Estimated by a model fitted to DFT

Fm-3m Pd(111) on Pnma PtGe(011) was studied in ML-estimated r²SCAN+rVV10, where its work of separation equals 3.13 J/m².
Within ML-estimated r²SCAN+rVV10, I4/mcm CuAl2(101)/Pmc21 ScAlN2(100) [wurtzite (11-20)] (remark: this method failed a lab check: work of separation) is found to have a work of separation of 1.95 J/m².
Fm-3m Au(111)/I-42d SiO2(100) was studied in ML-estimated r²SCAN+rVV10 (remark: this method failed a lab check: work of separation), where its work of separation equals 1.26 J/m².
Within ML-estimated r²SCAN+rVV10, Cmcm CaTi2O4(001)/Fm-3m Li3Sb(100) (remark: this method failed a lab check: work of separation) is found to have a work of separation of 1.77 J/m².
I4/mcm W2B(101)/C2/m TaAs2(20-1) was studied in ML-estimated r²SCAN+rVV10, where its work of separation equals 3.35 J/m².
R-3 BaSnF6(10-10) on C2221 Y3TaO7(010) was studied in ML-estimated r²SCAN+rVV10, where its work of separation equals 1.21 J/m².
Pna21 CdP2(100) on I41/a SrWO4(001) was studied in ML-estimated r²SCAN+rVV10, where its work of separation equals 0.6 J/m².
Within ML-estimated r²SCAN+rVV10, P6322 Ni3N(0001)/Pmn21 WTe2(001) is found to have a work of separation of 1.65 J/m².